Estimates for ideal, clean interfaces

At the surrogate r2SCAN+rVV10 level, Mo3Ge(110) (Pm-3n)/Co(0001) (P63/mmc) shows a separation work of 4.22 J m⁻².

According to surrogate r2SCAN+rVV10, Ta(110) (Im-3m)/Pt2Si(101) (I4/mmm) has a separation work of 4.06 J m⁻².

At the surrogate r2SCAN+rVV10 level, NdMg2(111) (Fd-3m)/LiGa(100) (Fd-3m) shows a separation work of 1.88 J m⁻².

At the surrogate r2SCAN+rVV10 level, CuZn(110) on TaN-ended TaN(0001) (ε-TaN structure) (remark: this method has passed no lab check, and failed one on pairs that react) shows an ideal work of separation (W_sep) of 2.05 J m⁻².

According to surrogate r2SCAN+rVV10, Tc(0001) (P63/mmc)/ScTe(10-11) (P63/mmc) has a separation work of 2.98 J m⁻².

According to surrogate r2SCAN+rVV10, P21/m HfTe3(001) on Pnma SrGd2O4(001) (remark: this method failed a lab check: work of separation) has a separation work of 0.53 J m⁻².

At the surrogate r2SCAN+rVV10 level, BiVO4(010) (C2/c)/ZrO2(100) (Pca21) shows a separation work of 2.21 J m⁻².

According to surrogate r2SCAN+rVV10, ZnCN2(110) (I-42d)/ZnSiAs2(101) (I-42d) has a separation work of 0.54 J m⁻².